Approximate values from a learned model for known or invented materials (not first-principles results)

ML-r2SCAN run on Lu8CoAl7O24(201) slab in P-1, triclinic finished: VBM depth below vacuum = 6.0 eV
ML-r2SCAN+rVV10 with HSE06 band edges run on Ru(0001) on SrMoO4(001) (scheelite structure) finished: electron injection barrier = 1.0 eV
ML-r2SCAN run on amorphous Si12.6Hf11.9Al10.5O64.9 (remark: a learned potential made the glass) finished: DC dielectric constant = 9
ML-DD-RSH-CAM run on CsErZnCdGeSe6 in Pm, monoclinic, V(Cs) center (remark: further charges may be stable; 4f levels left out) finished: transition level ε(0/−) measured from the VBM = 0.5 eV
ML-r2SCAN run on Ti3Tc2Ga in P4/mmm finished: ΔHf = -0.6 eV/atom
ML-r2SCAN run on Ta4SiSnP in F-43m finished: Drude plasma frequency = 3.1 eV
ML-r2SCAN run on Sc4PdAg2Al in R-3m, rhombohedral finished: bulk resistivity at room temperature = 33 micro-ohm cm
ML-r2SCAN+rVV10 run on amorphous Hf30P3.3O63.3N3.3 (remark: a learned potential made the glass) finished: formation energy = -3.5 eV/atom
ML-r2SCAN+rVV10 run on Ra2SiSe4 in Ama2, Si and Ra on each other's sites, charge: 0 finished: formation energy of a close antisite pair = 4.4 eV
ML-r2SCAN+rVV10 with HSE06 band edges run on SrCa2Te3 in Pbcn, interstitial Te (remark: further charges may be stable) finished: transition level ε(+/0) measured from the VBM = 0.3 eV
ML-r2SCAN run on Cs2PaCrP4O16 in I4/mmm, tetragonal finished: predicted band gap Eg = 0.7 eV
ML-r2SCAN run on La3NiIr2P3 in I41md, tetragonal finished: ΔHf = -1.3 eV/atom